A fitted model's guesses for real and hypothetical materials (not simulated directly)

1L-MoSe$_2$ on a RuO$_2$(110) electrode was studied in ML-r²SCAN+rVV10, where its unrelaxed work of separation equals 0.4 J/m².

Within ML-r²SCAN+rVV10, 1L-BiOI on an Au(111) electrode is found to have a unrelaxed work of separation of 0.4 J/m².

monolayer MoSe2 on TiN(100) was studied in ML-r²SCAN+rVV10, where its unrelaxed work of separation equals 0.7 J/m².

Within ML-r²SCAN+rVV10, 1L-GaS on an Ag(110) electrode is found to have a unrelaxed work of separation of 0.5 J/m².

1L-BiOBr on a PtTe$_2$ electrode was studied in ML-r²SCAN+rVV10, where its unrelaxed work of separation equals 0.2 J/m².

1L-GeS on a Sb(0001) electrode was studied in ML-r²SCAN+rVV10, where its unrelaxed work of separation equals 0.3 J/m².

Within ML-r²SCAN+rVV10, 1L-PdSe$_2$ on a TiN(110) electrode is found to have a unrelaxed work of separation of 2.7 J/m².

1L-ZrS$_2$ on a NbN(100) electrode was studied in ML-r²SCAN+rVV10, where its unrelaxed work of separation equals 1.7 J/m².

1L-ZrSe$_2$ on a TiN(100) electrode was studied in ML-r²SCAN+rVV10, where its unrelaxed work of separation equals 1.0 J/m².

Within ML-r²SCAN+rVV10, 1L-BiOCl on an AuAl$_2$(111) electrode is found to have a unrelaxed work of separation of 0.4 J/m².

1L-WS$_2$ on a Td-MoTe$_2$ electrode was studied in ML-r²SCAN+rVV10, where its unrelaxed work of separation equals 0.3 J/m².

1L-PdS$_2$ on a TaC(100) electrode was studied in ML-r²SCAN+rVV10, where its unrelaxed work of separation equals 1.2 J/m².

Within ML-r²SCAN+rVV10, 1L-PbI$_2$ on a ZrC(100) electrode is found to have a unrelaxed work of separation of 0.3 J/m².

1L-MoSe$_2$ on a PdBi$_2$ electrode was studied in ML-r²SCAN+rVV10, where its unrelaxed work of separation equals 0.4 J/m².

1L-SnS$_2$ on an Al(111) electrode was studied in ML-r²SCAN+rVV10, where its unrelaxed work of separation equals 6.7 J/m².

monolayer SnSe on PtTe was studied in ML-r²SCAN+rVV10, where its unrelaxed work of separation equals 0.4 J/m².